* In0.6875Ga0.3125As0.8125P0.1875–AlxGa1−xAs (x = 0.5625) heterointerface, coherently strained to (001)-oriented GaAs: ML-HSE06 with spin–orbit coupling (remark: this method failed a lab check) VBO (In0.6875Ga0.3125As0.8125P0.1875 relative to Al0.5625Ga0.4375As) 0.45 eV
* non-crystalline boron germanium silicon oxide (B0.42Ge0.32Si0.26O1.79): ML-r2SCAN with HSE06's shift (remark: a learned potential made the glass; this method failed a lab check) predicted Tauc-plot optical bandgap 6.08 eV